Source of all values: a machine-learned model estimating the named method's output, not calculations or measurements. Some random noise has been added.

The impurity-modified work of separation for an interface holding 4.3 atoms of Cr per square nanometre between NiAl (110) and Ta₂C (011̄1) (anti-CdI2 type) (remark: this method has passed no lab check, and failed one on pairs that react), according to ML-estimated r2SCAN+rVV10, is 3.3 J/m^2.
We consider the Ag (111)/ReB₂ (112̄0) (rhenium diboride type) interface after the addition of Si at 0.60 monolayer coverage (remark: not checked against measurements), for which the ML-estimated r²SCAN work of adhesion (energy per area to part the interface into relaxed surfaces, leaving the impurity where the energy is lower) is about 1.05 J/m^2.
In ML-estimated r2SCAN+rVV10, the interfacial work of separation (both surfaces relaxed, impurity retained by the one that binds it more strongly) associated with the Cr (110)-on-Ta₂C (011̄1) (anti-CdI2 type) interface carrying Cl at an areal density of 10.3 nm^-2 (remark: this method has passed no lab check, and failed one on pairs that react) is about 1.0 J/m^2.
Estimated film-substrate work of separation (including relaxation, with the impurity remaining on the surface where it is more stable) for an overlayer of Rh (111) on TiN (001) (rock salt type) with N at 5.6 atoms per nm² at the buried interface (remark: this method has passed no lab check, and failed one on pairs that react) (ML-estimated r2SCAN+rVV10): 1.72 J/m^2.
For SiO₂ (001) (α-cristobalite structure) coated with Al₃Sc (111), with C at 3/4 monolayer coverage at the boundary (remark: this method failed a lab check: a work of adhesion's change between two substrates), the interfacial work of separation expected from ML-estimated r2SCAN+rVV10 is 1.9 J/m^2.
The short answer is that the ML-estimated r2SCAN+rVV10 relaxed film-substrate work of separation for an overlayer of Ta (110) on Al₂O₃ (112̄0) (corundum structure) with N at a dose of 1.4e15 cm^-2 at the buried interface (remark: this method failed a lab check: a work of adhesion's change between two substrates) is 1.94 J/m^2.
The relaxed work of adhesion obtained with ML-estimated r²SCAN for a film of In (101) on VC (110) (rock salt type) with C at an areal density of 10.3 nm^-2 at the interface (remark: not checked against measurements) is 0.4 J/m^2.
Checked the ML-estimated r2SCAN+rVV10 relaxed interfacial work of separation for Ag (001) in contact with SnO₂ (110) (rutile type) across an interface containing 4.7 atoms of F per square nanometre (remark: this method failed a lab check: a work of adhesion's change between two substrates) and got 2.1 J/m^2.
ML-estimated r2SCAN+rVV10 predicts the work of separation (relaxed, with the impurity staying on whichever surface gives the lower energy) for a film of TiN (001) on MoSi₂ (001) (molybdenum disilicide type) with 12.2 C atoms per square nanometre at the interface (remark: this method has passed no lab check, and failed one on pairs that react) to be 0.5 J/m^2.
With ML-estimated r2SCAN+rVV10, the relaxed interfacial work of separation for a film of Pd (111) on SrSnO₃ (001) (orthorhombic perovskite type) with 2.2e14 atoms/cm² of N at the interface (remark: this method failed a lab check: a work of adhesion's change between two substrates) is about 1.47 J/m^2.
Within ML-estimated r²SCAN, the impurity-modified work of separation for Rh (001) on MoN (101̄1) (δ-MoN type) with 2.3 atoms/nm² of Mg between them (remark: not checked against measurements) comes to about 3.0 J/m^2.
In the case of Y₂O₃ (110) (bixbyite type) coated with TiN (001), with H at 0.22 monolayer coverage at the boundary (remark: not checked against measurements), the film-substrate work of separation (including relaxation, with the impurity remaining on the surface where it is more stable) from ML-estimated r²SCAN is about 0.8 J/m^2.
